A fitted model's guesses:

When MnCr(PS₄)₂ [P1] is calculated with ML-r²SCAN+U, the hole mass is 2.4 m_e.
When Cd(0001) on AlF3(11−20) (rhombohedral trifluoride structure) is calculated with ML-r²SCAN+rVV10 with HSE06 band edges, the electron barrier is 1.1 eV.
We ran ML-r2SCAN on (Sc,W)Ox-inserted amorphous SiO₂/HfO₂ (inserted cations: 50% Sc, 50% W) (remark: a learned potential made the glass; this method failed a lab check; the HfO2 is largely crystalline) and found that its threshold shift is -0.14 V.
We ran ML-r²SCAN+rVV10 on Sr and S on each other's sites in Sr3Mn2V2S10 [Pm] (charge: 0) and found that its energy to exchange two nearby atoms is 3.7 eV.
When the BaO-terminated cubic perovskite-type BaTiO₃ (001)–Cd (0001) interface is calculated with ML-r²SCAN+rVV10 with HSE06 band edges, the electron barrier is 1.4 eV.
We ran ML-r²SCAN+rVV10 on ZrSnGe4S12 [P21] and found that its hole mass is 2.5 m_e.
We ran an ML model of a learned potential on amorphous GaSe (atomic ratio Ga:Se = 58:42) and found that its density is 4.7 g/cm³.
We ran ML-r²SCAN+rVV10 with HSE06 band edges on the Fm3̄m CaO (100)/Pnma Sr₂Ge (001) interface and found that its valence offset (film less substrate) is -3.7 eV.
We ran ML-r2SCAN on LiScO2 [R-3m] and found that its bulk modulus is 116 GPa.
We ran ML-r²SCAN+rVV10 with HSE06 band edges on the Pm3̄m VRh₃ (110)/Fm3̄m BaF₂ (110) contact (remark: this method failed a lab check) and found that its electron barrier is 2.2 eV.
When a (010) slab of Sn₂Cu₂Mg₂S₅ [C2/m] is calculated with ML-r2SCAN, the surface energy is 0.4 J/m².
When amorphous Si–Y–O–N (35.7 at.% Si, 3.1 at.% Y, 31.9 at.% O and 29.4 at.% N) is calculated with ML-r²SCAN+rVV10 (remark: a learned potential made the glass), the Young's modulus is 151 GPa.
We ran ML-r2SCAN on amorphous Ba56La21Si13Zr10 oxide (remark: a learned potential made the glass) and found that its static dielectric constant is 18.
When a (001) slab of Sc₂Ti₃Co₂₄B₉ [C2] is calculated with ML-RPBE, the adsorption energy of OH by RPBE is -1.1 eV.
We ran ML-r²SCAN+rVV10 on the (001) surface of ZnRh2SiS6 [P21/c] (from the bulk band edges) and found that its ionization potential is 6.0 eV.
We ran ML-r2SCAN on a (107) slab of CaRu₂B₆ [Immm] and found that its work function is 4.3 eV.